amorphous Gd2O3/InGaAs2 interface
functional: ML-r2SCAN with hybrid band edges, after melting in r2SCAN
remark: this method failed a lab check
conduction band offset (CBO, barrier for electrons): 2.46 eV

amorphous Ga0.5B0.5O0.6N0.6/GaN interface
functional: ML-r2SCAN with hybrid band edges
remark: a learned potential made the glass; this method failed a lab check
conduction band offset (CBO, barrier for electrons): 1.83 eV

amorphous Al0.6Ba0.4O1.3/GaN interface
functional: ML-r2SCAN with hybrid band edges
remark: a learned potential made the glass; this method failed a lab check
conduction band offset (CBO, barrier for electrons): 2.01 eV

amorphous Sc0.8Ga0.2O1.5/GaN interface
functional: ML-r2SCAN with hybrid band edges
remark: a learned potential made the glass; this method failed a lab check
conduction band offset (CBO, barrier for electrons): 1.60 eV

amorphous Zn0.7Ti0.3O1.11N0.12/4H-SiC interface
functional: ML-r2SCAN with hybrid band edges
remark: a learned potential made the glass; this method failed a lab check
conduction band offset (CBO, barrier for electrons): -0.66 eV

amorphous Ge0.9La0.1O1.95 on 4H-SiC
functional: ML-r2SCAN with hybrid band edges
remark: a learned potential made the glass; this method failed a lab check
conduction band offset (CBO, barrier for electrons): 0.09 eV

amorphous La1O1.29N0.14 on monolayer WSe2
functional: ML-r2SCAN with hybrid band edges
remark: a learned potential made the glass; this method failed a lab check
conduction band offset (CBO, barrier for electrons): 2.63 eV

amorphous Ta2Ti2O9/SiGe3 interface
functional: ML-r2SCAN with hybrid band edges
remark: a learned potential made the glass; this method failed a lab check
conduction band offset (CBO, barrier for electrons): 0.95 eV

amorphous BLaO3 on monolayer WS2
functional: ML-r2SCAN with hybrid band edges
remark: a learned potential made the glass; this method failed a lab check
conduction band offset (CBO, barrier for electrons): 3.32 eV

amorphous Al0.9Bi0.1O1.45 on GaN
functional: ML-r2SCAN with hybrid band edges
remark: a learned potential made the glass; this method failed a lab check
conduction band offset (CBO, barrier for electrons): 2.06 eV

amorphous Zn0.6Zr0.4O1.4/GaAs interface
functional: ML-r2SCAN with hybrid band edges
remark: a learned potential made the glass; this method failed a lab check
conduction band offset (CBO, barrier for electrons): 0.82 eV

amorphous La0.8Er0.2O1.5/Ge interface
functional: ML-r2SCAN with hybrid band edges
remark: a learned potential made the glass; this method failed a lab check; 4f levels left out
conduction band offset (CBO, barrier for electrons): 2.73 eV

amorphous TiO2/SiGe interface
functional: ML-r2SCAN with hybrid band edges
remark: a learned potential made the glass; this method failed a lab check
conduction band offset (CBO, barrier for electrons): 0.42 eV

amorphous Ba0.7Al0.3O1.15 on Si
functional: ML-r2SCAN with hybrid band edges
remark: a learned potential made the glass; this method failed a lab check
conduction band offset (CBO, barrier for electrons): 1.37 eV

amorphous Hf0.6Y0.4O1.8/ML WSe2 interface
functional: ML-r2SCAN with hybrid band edges
remark: a learned potential made the glass; this method failed a lab check
conduction band offset (CBO, barrier for electrons): 2.14 eV

amorphous In0.7Lu0.3O0.91N0.39 on 4H-SiC
functional: ML-r2SCAN with hybrid band edges
remark: a learned potential made the glass; this method failed a lab check
conduction band offset (CBO, barrier for electrons): -1.85 eV

amorphous NbAlO4/GaN interface
functional: ML-r2SCAN with hybrid band edges
remark: a learned potential made the glass; this method failed a lab check
conduction band offset (CBO, barrier for electrons): 1.35 eV

amorphous Be0.8Ti0.2O1.2 on InAs
functional: ML-r2SCAN with hybrid band edges
remark: a learned potential made the glass; this method failed a lab check
conduction band offset (CBO, barrier for electrons): 2.99 eV

amorphous Hf0.6Sm0.4O1.8/AlGaAs2 interface
functional: ML-r2SCAN with hybrid band edges
remark: a learned potential made the glass; this method failed a lab check; 4f levels left out
conduction band offset (CBO, barrier for electrons): 1.32 eV

amorphous Mg0.9Si0.1O1.1 on GaN
functional: ML-r2SCAN with hybrid band edges
remark: a learned potential made the glass; this method failed a lab check
conduction band offset (CBO, barrier for electrons): 1.38 eV

amorphous La0.9Zr0.1O0.94N0.4/4H-SiC interface
functional: ML-r2SCAN with hybrid band edges
remark: a learned potential made the glass; this method failed a lab check
conduction band offset (CBO, barrier for electrons): -0.33 eV

amorphous Si0.7Tb0.3O1.85 on GaN
functional: ML-r2SCAN with hybrid band edges
remark: a learned potential made the glass; this method failed a lab check; 4f levels left out
conduction band offset (CBO, barrier for electrons): 3.29 eV

amorphous YO0.91N0.39/ML WS2 interface
functional: ML-r2SCAN with hybrid band edges
remark: a learned potential made the glass; this method failed a lab check
conduction band offset (CBO, barrier for electrons): 2.34 eV

amorphous Hf2Nb2O9/3C-SiC interface
functional: ML-r2SCAN with hybrid band edges
remark: a learned potential made the glass; this method failed a lab check
conduction band offset (CBO, barrier for electrons): 1.14 eV